Surrogate-model predictions for possibly hypothetical materials (not simulated directly)

| formula | space group | functional | highest polar longitudinal frequency [cm-1] |
|---|---|---|---|
| O8 Si1 Sr1 V2 | C2/c | ML-r²SCAN | 1054 |